Estimates, from a fitted model

For each compound: ML-estimated band-gap energy [electron-volts]; ML-estimated highest Raman-active frequency [cm⁻¹]; ML-estimated coefficient of linear thermal expansion [ppm/K]; ML-estimated melting point [K]; ML-estimated thermal conductivity [W/(m K)]
Eu₀.₇₅Gd₀.₂₅I₃, 1.95, 166, 22.8, 890, 0.73
NiYBaS₃ [Pnma, no. 62], 1.50, 329, 14.4, 1700, 1.33
CrTlAs₂Si₂O₁₁, 3.08, 1119, 7.9, 1400, 2.54
Cs2AgBi0.3Sb0.7F6, 3.54, 480, 21.1, 850, 0.470
BiCdIO₂, 2.57, 494, 15.4, 1100, 1.03
Sb₅I₀.₉₆Br₀.₀₄O₇, 2.59, 688, 16.3, 970, 1.39
YKCl₄, 6.33, 272, 25.8, 900, 1.40
ErCl₂.₄H₀.₆, 5.51, 853, 20.7, 900, 1.45